According to ML-r2SCAN, the holmium nickel germanide HoNi4Ge2 (space group P2_1/m) (remark: 4f levels left out) has a predicted band gap of 0.00 eV.
According to ML-r2SCAN, the nickel platinum silicide NiPt3Si4 (space group R3m) has a predicted band gap of 0.00 eV.
According to ML-r2SCAN, Sc14ZrAl (space group Amm2) has a predicted band gap of 0.00 eV.
At the ML model of a learned potential level, Ge–As–Sb–S glass (43 at.% Ge, 7 at.% As, 20 at.% Sb and 30 at.% S) shows a density of 4.49 g/cm³.
According to ML-r2SCAN, YHf2WRe5 intermetallic (space group P-3m1) has a predicted band gap of 0.00 eV.
According to ML-r2SCAN with HSE06 band edges, the VNi3/β-Ga2O3(100) metal-semiconductor junction (remark: this method failed a lab check) has an electron barrier of 0.34 eV.
According to ML-r2SCAN+rVV10, La5PtCa2 intermetallic (space group C2) has a predicted band gap of 0.00 eV.
At the ML-HSE06 on a learned potential's paths level, barium hopping between interstitial positions in barium ruthenium oxide BaRu2O6 (space group P-31m) (ion charge: 2, path: the easiest) shows a migration barrier of 0.74 eV.